Output of a DFT surrogate for materials that may not exist.

ML-r2SCAN+rVV10 predicts that the (10-11) surface of CsHf5GeN5 (space group R3m) has an electron work function of 2.7 eV.

ML-r2SCAN+rVV10 gives Pmmn Cu3Al(021) on Fm-3m PaN(100) (remark: this method failed a lab check) a work of separation (WoS) of 2.4 J/m².

ML-r²SCAN predicts that the interface between tantalum monoboride and SiGe(110) has an interfacial energy per unit area (γ$_{int}$) of 1.7 J/m².

ML-r2SCAN with hybrid band edges predicts that the interface between a-Si$_{0.8}$Dy$_{0.2}$O$_{1.9}$ and gallium phosphide (remark: a learned potential made the glass; this method failed a lab check; 4f levels left out) has a conduction band discontinuity ΔE$_c$ (positive if higher in the insulator) of 2.8 eV.